Estimated by a model fitted to DFT

When trigonal SiTe2(0001) grown on hexagonal MgTe(10-10) is calculated with ML-estimated r²SCAN+rVV10 (remark: this method failed a lab check: work of separation), the W_sep is 0.26 J m⁻².
When cubic ZrRh3(100) grown on orthorhombic RuGa2(001) is calculated with ML-estimated r²SCAN+rVV10 (remark: this method failed a lab check: work of separation), the W_sep is 4.1 J m⁻².
We ran ML-estimated r²SCAN+rVV10 on hexagonal Ti5Si3(10-10) grown on hexagonal Hf(10-10) and found that its W_sep is 3.85 J m⁻².
We ran ML-estimated r²SCAN+rVV10 on cubic TiRu(111) grown on tetragonal TaMoN(001) and found that its W_sep is 2.75 J m⁻².
When F-43m AlAs(110) on I-43m Li3NbO4(110) is calculated with ML-estimated r²SCAN+rVV10, the W_sep is 0.84 J m⁻².
When cubic La2Hf2O7(110) grown on orthorhombic Na2PtO2(001) is calculated with ML-estimated r²SCAN+rVV10, the W_sep is 0.75 J m⁻².
We ran ML-estimated r²SCAN+rVV10 on orthorhombic NiGe(001) grown on cubic Pd(111) and found that its W_sep is 3.42 J m⁻².
We ran ML-estimated r²SCAN+rVV10 on tetragonal TaRu(101) grown on cubic Rb2O(110) (remark: this method failed a lab check: work of separation) and found that its W_sep is 1.62 J m⁻².
We ran ML-estimated r²SCAN+rVV10 on P4/mbm Hf3Si2(100) on Fm-3m HgPo(100) and found that its W_sep is 2.27 J m⁻².
When cubic Nb(110) grown on tetragonal ScPO4(110) is calculated with ML-estimated r²SCAN+rVV10 (remark: this method failed a lab check: work of separation), the W_sep is 1.44 J m⁻².
We ran ML-estimated r²SCAN+rVV10 on Pt(001)/Ta-terminated ε-TaN-type TaN(0001) (remark: this method has passed no lab check, and failed one on pairs that react) and found that its W_sep is 6.44 J m⁻².
We ran ML-estimated r²SCAN+rVV10 on cubic Xe(100) grown on trigonal ZrS2(0001) and found that its W_sep is 0.14 J m⁻².